| Formula | Functional | Remark | Schottky barrier Φn [eV] |
|---|---|---|---|
| Pt₃Te₄ on a GaN(000-1) substrate | ML-r2SCAN with HSE06 band edges | this method failed a lab check | 2.5 |
| RhGe on an O-terminated diamond(110) substrate | ML-r2SCAN with HSE06 band edges | this method failed a lab check | 3.8 |